Machine-learning estimates, not calculations

When Li on Al's site next to Nb on Al's site in alpha-Al2O3 (R-3c) is calculated with ML-estimated HSE (remark: shallow levels aren't counted), the transition level above valence band (+2/+1) is 0.46 eV.
When Mg on Si's site next to Pd on Si's site in diamond cubic Si (Fd-3m) is calculated with surrogate HSE (remark: shallow levels aren't counted), the transition level above valence band (0/-1) is 0.92 eV.
We ran ML-estimated HSE on a lutetium atom occupying a hafnium lattice site complexed with hydrogen in an interstitial position in hafnium zirconate (Pc) (long-range-ordered alloy) (remark: shallow levels aren't counted) and found that its transition level below conduction band (+1/0) is 5.13 eV.
We ran ML-predicted HSE on a strontium atom occupying a gallium lattice site complexed with a native gallium interstitial in gallium mononitride and found that its binding energy (positive if they attract) (Sr_Ga(-1) + Ga_i(+3) → Sr_Ga–Ga_i(+2)) is 2.83 eV.
We ran ML-estimated HSE on N on O's site next to Zn on Zr's site in ZrSiO4 (I41/amd) and found that its binding energy (positive if they attract) (N_O(-1) + Zn_Zr(-2) → N_O–Zn_Zr(-3)) is -0.8 eV.
When an indium atom occupying a hafnium lattice site complexed with a tellurium atom occupying an oxygen lattice site in m-hafnium dioxide is calculated with ML-predicted HSE, the binding energy (positive if they attract) (between neutral defects) is 2.18 eV.
We ran ML-predicted HSE on a nitrogen atom occupying an oxygen lattice site complexed with a tellurium atom occupying an oxygen lattice site in α-quartz silicon(IV) oxide and found that its binding energy (positive if they attract) (N_O(0) + Te_O(0) → N_O–Te_O(0)) is 0.73 eV.
When F on O's site next to Zn on Ti's site in rutile TiO2 (P42/mnm) is calculated with estimated HSE, the binding energy (positive if they attract) (F_O(+1) + Zn_Ti(+1) → F_O–Zn_Ti(+2)) is 0.24 eV.
We ran estimated HSE on a silver atom occupying a titanium lattice site complexed with a sulfur atom occupying an oxygen lattice site in tetragonal strontium titanium oxide and found that its binding energy (positive if they attract) (between neutral defects) is 2.06 eV.
We ran ML-estimated HSE on a gallium atom occupying a silicon lattice site complexed with an oxygen atom occupying a nitrogen lattice site in beta-trisilicon tetranitride and found that its binding energy (positive if they attract) (Ga_Si(-1) + O_N(-1) → Ga_Si–O_N(-2)) is -0.15 eV.
We ran ML-estimated HSE on a substitutional bismuth atom complexed with a substitutional palladium atom in germanium and found that its binding energy (positive if they attract) (Bi_Ge(+1) + Pd_Ge(-1) → Bi_Ge–Pd_Ge(0)) is 0.49 eV.
We ran ML-HSE on a zirconium atom occupying a tungsten lattice site complexed with nickel in an interstitial position in 2H-tungsten(IV) selenide and found that its binding energy (positive if they attract) (Zr_W(-1) + Ni_i(+1) → Zr_W–Ni_i(0)) is 0.83 eV.
We ran ML-HSE on Ga on N's site next to interstitial Be in h-BN (P63/mmc) and found that its binding energy (positive if they attract) (Fermi level at mid-gap) is 3.25 eV.
When a boron atom occupying a gallium lattice site complexed with a fluorine atom occupying an antimony lattice site in gallium(III) antimonide is calculated with estimated HSE (remark: shallow levels aren't counted), the transition level above valence band (-1/-2) is 0.68 eV.
We ran surrogate HSE on C on Ga's site next to interstitial F in beta-Ga2O3 (C2/m) and found that its binding energy (positive if they attract) (C_Ga(+1) + F_i(+1) → C_Ga–F_i(+2)) is 1.01 eV.
We ran ML-HSE on an arsenic atom occupying an indium lattice site complexed with a gallium atom occupying a phosphorus lattice site in indium monophosphide (remark: shallow levels aren't counted) and found that its transition level below conduction band (0/-1) is 0.01 eV.
We ran ML-HSE on La on In's site next to Mg on In's site in bixbyite In2O3 (Ia-3) and found that its binding energy (positive if they attract) (La_In(0) + Mg_In(-1) → La_In–Mg_In(-1)) is 0.09 eV.
When a substitutional iodine atom complexed with beryllium in an interstitial position in cubic diamond (carbon) is calculated with ML-HSE, the binding energy (positive if they attract) (between neutral defects) is 2.02 eV.
We ran surrogate HSE on a chlorine atom occupying a silicon lattice site complexed with a phosphorus atom occupying a silicon lattice site in 4H-carborundum (remark: shallow levels aren't counted) and found that its transition level above valence band (+4/+3) is 0.15 eV.
When a tantalum atom occupying a lanthanum lattice site complexed with a zinc atom occupying an aluminum lattice site in rhombohedral lanthanum aluminum oxide (R-3c) is calculated with surrogate HSE (remark: shallow levels aren't counted), the transition level above valence band (+3/+2) is 0.22 eV.
When arsenic diffusing interstitially in rutile germanium oxide (+5 charge state) is calculated with ML-predicted r²SCAN, the migration barrier is 1.22 eV.
When Be on Ga's site next to Zn on Ga's site in InGaZnO4 (P2/m) (an ordered alloy) is calculated with ML-HSE, the binding energy (positive if they attract) (Be_Ga(0) + Zn_Ga(0) → Be_Ga–Zn_Ga(0)) is 0.47 eV.
When nitrogen in an interstitial position complexed with vanadium in an interstitial position in wurtzite beryllium monoxide is calculated with ML-estimated HSE, the binding energy (positive if they attract) (N_i(0) + vanadium_i(+2) → N_i–vanadium_i(+2)) is 2.65 eV.
We ran surrogate HSE on O on As's site next to interstitial Li in zinc-blende GaAs (F-43m) and found that its binding energy (positive if they attract) (between neutral defects) is 1.33 eV.
When carbon diffusing interstitially in orthorhombic disilicon dinitride oxide (+4 charge state) is calculated with estimated r²SCAN, the migration barrier is 1.78 eV.
We ran surrogate HSE on indium diffusing interstitially in cadmium(II) telluride (+3 charge state) and found that its migration barrier is 1.08 eV.
When iron diffusing interstitially in monoclinic zirconium oxide (+2 charge state) is calculated with ML-r²SCAN, the migration barrier is 3.29 eV.
We ran ML-predicted HSE on a gallium atom occupying a zinc lattice site complexed with manganese in an interstitial position in zinc monoxide (remark: shallow levels aren't counted) and found that its transition level below conduction band (+3/+2) is 1.46 eV.
When an arsenic atom occupying a nitrogen lattice site complexed with a calcium atom occupying an aluminum lattice site in aluminium nitride is calculated with ML-HSE, the binding energy (positive if they attract) (As_N(+2) + Ca_Al(0) → As_N–Ca_Al(+2)) is 1.99 eV.
When Ti on Ce's site next to a vacancy of O in ceria (CeO2) (Fm-3m) is calculated with ML-estimated HSE (remark: shallow levels aren't counted), the transition level above valence band (+3/+2) is 0.55 eV.
When C on O's site next to Ta on Sc's site in cubic Sc2O3 (Ia-3) is calculated with surrogate HSE, the binding energy (positive if they attract) (C_O(+6) + Ta_Sc(+2) → C_O–Ta_Sc(+8)) is -2.63 eV.